Surrogate-model predictions

Ti3AlC2(0001) grown on TaSi2(10-10) by ML-predicted r²SCAN+rVV10 -> work of separation 3.98 J/m²
Na(110) on PtCoO2(01−12) (delafossite structure) by ML-predicted r²SCAN+rVV10 (remark: this method has passed no lab check, and failed one on pairs that react) -> work of separation 1.54 J/m²
Al(110) grown on CaNb2O4(100) by ML-predicted r²SCAN+rVV10 (remark: this method failed a lab check: work of separation) -> work of separation 1.44 J/m²
Pnma Ru4Si3(001) on P4/mbm RbAlF4(100) by ML-predicted r²SCAN+rVV10 (remark: this method failed a lab check: work of separation) -> work of separation 0.56 J/m²
R-3m RbLuSe2(10-14) on P63mc GaN(11-20) by ML-predicted r²SCAN+rVV10 -> work of separation 0.81 J/m²
ScGe(111) grown on Bi2O2Se(112) by ML-predicted r²SCAN+rVV10 (remark: this method failed a lab check: work of separation) -> work of separation 1.2 J/m²
TiW(111) [bcc (111)] grown on AlP(111)B by ML-predicted r²SCAN+rVV10 (remark: this method failed a lab check: work of separation) -> work of separation 3.6 J/m²
Cu(001)/ε-TaN-type TaN(11−20) stack by ML-predicted r²SCAN+rVV10 (remark: this method has passed no lab check, and failed one on pairs that react) -> work of separation 2.12 J/m²